ML-r²SCAN and PBEsol+U gives KYbO<sub>2</sub> (space group #141) a maximum polar LO phonon wavenumber of 540 cm⁻¹.
ML-r²SCAN+rVV10 predicts that Pt(001) on RhSi(001) (FeSi structure) (remark: this method failed a lab check) has a W<sub>ad</sub> (capped at 2γ_metal) of 4.07 J m⁻².